Surrogate-model predictions

According to surrogate r2SCAN+rVV10, a cubic CdSe (110)/Sr₂GeSe₄ (100) junction has a work of separation of 0.55 J/m^2.

According to surrogate r2SCAN+rVV10, a V₃B₂ (110)/TiNiSn (110) junction (remark: this method failed a lab check: work of separation) has a work of separation of 4.56 J/m^2.

According to surrogate r2SCAN+rVV10, a HfSiS (001)/Co₂FeGa (111) junction has a work of separation of 1.93 J/m^2.

At the surrogate r2SCAN+rVV10 level, a Ba₂Nb₅O₉ (001)/Li₂CeP₂ (0001) junction (remark: this method failed a lab check: work of separation) shows a work of separation of 1.05 J/m^2.

According to surrogate r2SCAN+rVV10, a Li (111)/rhombohedral Ga₂O₃ (0001) junction (remark: this method failed a lab check: work of separation) has a work of separation of 3.03 J/m^2.

According to surrogate r2SCAN+rVV10, a TiRu (100)/body-centered cubic W (111) junction has a work of separation of 5.15 J/m^2.

At the surrogate r2SCAN+rVV10 level, P42/mnm CoF2(100) on Fm-3m ScN(100) shows a work of separation of 1.65 J/m^2.

At the surrogate r2SCAN+rVV10 level, R-3m PtCoO2(11-20) on Fm-3m KCl(100) (remark: this method failed a lab check: work of separation) shows a work of separation of 0.72 J/m^2.

According to surrogate r2SCAN+rVV10, a Li₂ZrF₆ (10-10)/Si₂CN₄ (100) junction has a work of separation of 0.99 J/m^2.

According to surrogate r2SCAN+rVV10, P63/mcm Y5Ge3(0001) on P-31c Ti6O(0001) has a work of separation of 2.92 J/m^2.

According to surrogate r2SCAN+rVV10, V (110) on top of Ti-terminated TiB₂ (0001) (remark: this method has passed no lab check, and failed one on pairs that react) has a work of separation of 4.86 J/m^2.

According to surrogate r2SCAN+rVV10, Pm-3m TbHg(110) on I-42d CuBSe2(103) (remark: this method failed a lab check: work of separation) has a work of separation of 1.9 J/m^2.

According to surrogate r2SCAN+rVV10, a Ni₃N (10-11)/Al₄C₃ (0001) junction (remark: this method failed a lab check: work of separation) has a work of separation of 3.02 J/m^2.

According to surrogate r2SCAN+rVV10, a TaRu (101)/KH (110) junction (remark: this method failed a lab check: work of separation) has a work of separation of 1.26 J/m^2.

At the surrogate r2SCAN+rVV10 level, a Sr₂Ru₃O₁₀ (100)/Al (110) junction shows a work of separation of 2.68 J/m^2.

At the surrogate r2SCAN+rVV10 level, a MgTe (10-10)/SrO (100) junction shows a work of separation of 0.72 J/m^2.

According to surrogate r2SCAN+rVV10, a Zn (0001)/HfRu (111) junction has a work of separation of 3.49 J/m^2.

According to surrogate r2SCAN+rVV10, Pm-3m MgPd(100) on I4/mmm Ba2ZnN2(101) (remark: this method failed a lab check: work of separation) has a work of separation of 1.14 J/m^2.

At the surrogate r2SCAN+rVV10 level, a Nb₃Ge (110)/Nb₃Pt (110) junction shows a work of separation of 5.26 J/m^2.

According to surrogate r2SCAN+rVV10, Pnma Mg2SiO4(101) on P63/mmc YCuO2(11-20) has a work of separation of 2.07 J/m^2.

At the surrogate r2SCAN+rVV10 level, P21/m Ir4Si5(001) on Pm-3m ThRh3(100) shows a work of separation of 5.83 J/m^2.

According to surrogate r2SCAN+rVV10, a ZrSi (010)/HfSe₃ (101) junction (remark: this method failed a lab check: work of separation) has a work of separation of 1.21 J/m^2.

According to surrogate r2SCAN+rVV10, a Na (100)/BeS (100) junction (remark: this method failed a lab check: work of separation) has a work of separation of 0.8 J/m^2.

According to surrogate r2SCAN+rVV10, a ScB₂ (10-11)/YbHg (110) junction has a work of separation of 2.23 J/m^2.

At the surrogate r2SCAN+rVV10 level, a Nb₅Si₃ (100)/Si₂CN₄ (100) junction (remark: this method failed a lab check: work of separation) shows a work of separation of 2.31 J/m^2.

According to surrogate r2SCAN+rVV10, a CoSi₂ (110)/ScPtSb (110) junction (remark: this method failed a lab check: work of separation) has a work of separation of 2.48 J/m^2.

At the surrogate r2SCAN+rVV10 level, Ce(111) on In2O3(0001) (corundum structure) (remark: this method failed a lab check: a work of adhesion's change between two substrates) shows a work of separation of 2.99 J/m^2.

According to surrogate r2SCAN+rVV10, a Rh₂P (111)/MgSiAs₂ (110) junction (remark: this method failed a lab check: work of separation) has a work of separation of 1.65 J/m^2.

At the surrogate r2SCAN+rVV10 level, Pm-3m TmMg(100) on P63mc ZnO(10-10) (remark: this method failed a lab check: work of separation) shows a work of separation of 2.9 J/m^2.

According to surrogate r2SCAN+rVV10, P63/mmc WB2(0001) on I4/mmm Dy2O2Te(103) (remark: this method failed a lab check: work of separation) has a work of separation of 2.37 J/m^2.

According to surrogate r2SCAN+rVV10, Mo (110) on top of SrF₂ (111) (remark: this method failed a lab check: a work of adhesion's change between two substrates) has a work of separation of 0.58 J/m^2.

According to surrogate r2SCAN+rVV10, a Pb (100)/MoC (11-20) junction has a work of separation of 1.9 J/m^2.